Zn on amorphous HfSiO4 by ML-r²SCAN (remark: a learned potential made the glass) -> rigid work of separation 0.46 J m⁻²
crystalline W3Os on amorphous Al2O3 by ML-r²SCAN (remark: a learned potential made the glass) -> rigid work of separation 2.48 J m⁻²
Mo3Al on amorphous HfO2 by ML-r²SCAN (remark: a learned potential made the glass) -> rigid work of separation 2.34 J m⁻²
Fe on amorphous ZrO2 by ML-r²SCAN (remark: a learned potential made the glass) -> rigid work of separation 2.35 J m⁻²